At the ML-HSE06 level, ZrF4 in I4/mmm shows a predicted band gap of 7.04 eV.

According to an ML model of the study of adsorption in HSE06 (starting from r2SCAN's structures), the (110) surface of PdAgZnGa in F-43m has an adsorption energy of H by HSE06 of -0.02 eV.

At the ML-r2SCAN+rVV10 on a learned potential's paths level, Al migration by the interstitial mechanism in LiMgAl7P8 in F-43m (charge: 3, path: the easiest) shows a migration barrier of 1.37 eV.

At the ML-r2SCAN level, BaBi2HfO6 in R3 shows a hole mass of 4.4 m_e.

At the ML-r2SCAN level, orthorhombic LiTaNb2 in Cmmm shows a predicted band gap of 0.00 eV.

According to ML-r2SCAN+rVV10, eulytite-type Bi4Ge3O12 (110) on top of cubic TiPtSn (110) (remark: this method failed a lab check) has a work of separation of 2.17 J/m².

At the ML-r2SCAN+rVV10 level, Pnnm RuP2(101) on Fd-3m C(100) (remark: this method failed a lab check) shows a work of separation of 3.95 J/m².

According to ML-r2SCAN+rVV10, monolayer GaTe on graphite has a unrelaxed work of separation of 0.26 J/m².

According to ML-r2SCAN, crystalline Hf3WC4 on amorphous HfO2 (remark: a learned potential made the glass; this method failed a lab check) has an effective work function of 3.96 eV.

According to ML-r2SCAN+U, triclinic BaLu2NiO5(301) surface in P-1 (from the bulk band edges) has an ionization energy of 4.63 eV.

According to ML-r2SCAN on a learned potential's paths, migration of the La interstitial in cubic LaAlO3 in Pm-3m (ion charge: 3, path: the easiest) has a migration barrier of 1.05 eV.

According to ML-RPBE, orthorhombic PrZnGa6Ge2Ir(001) surface in Pmmm has an adsorption energy of H by RPBE of 0.06 eV.

According to ML-r2SCAN with HSE06 band edges, Pt5Ga3/ZnSe (001) (remark: this method failed a lab check) has an electron barrier of 1.13 eV.

According to ML-HSE06, tetragonal Rb3Ca2Cl2F5 in I4/mmm has a predicted band gap of 7.10 eV.

At the ML-r2SCAN+rVV10 with HSE06 band edges level, the L21 Co2FeSi (110)/rhombohedral AlF3 (01-12) interface (remark: this method failed a lab check) shows an electron barrier of 2.68 eV.

At the ML-r2SCAN level, tetragonal Tl3BiO3(100) surface in P42/mnm shows an ionization energy of 4.50 eV.

According to ML-r2SCAN, tetragonal AlSnTaO6(100) surface in P-421m (from the bulk band edges) has an ionization energy of 8.31 eV.

According to ML-r2SCAN+rVV10, Sc3U3Tl2Se3S9 in R3m has a predicted band gap of 0.12 eV.

At the ML-r2SCAN with hybrid band edges level, amorphous Sc0.9Si0.1O1.55 on monolayer MoTe2 (remark: a learned potential made the glass; this method failed a lab check) shows an electron barrier of 2.28 eV.

At the ML-r2SCANh level, orthorhombic NaSc(SeO3)2 in Pnma shows a static dielectric constant of 9.1.

At the ML-r2SCAN with HSE06 band edges level, a W_Nb center in monoclinic YNbO4 in C2/c (optimal growth conditions for forming the defect) (remark: further charges may be stable) shows a formation energy with Fermi level in mid gap of -1.24 eV.

According to ML-HSE06, Al on Zn's site in Ca2CuZn2P3 in P63/mmc (remark: further charges may be stable) has a transition level above valence band (+1/0) of 0.84 eV.

According to ML-r2SCAN, the (100) surface of VSn in P-1 has an adsorption energy of H by r2SCAN of -0.45 eV.

At the ML-r2SCAN with HSE06 band edges level, a Pd_Cd center in rhombohedral TlCd(NO2)3 in R3 (remark: further charges may be stable) shows a transition level above valence band (+1/0) of 0.77 eV.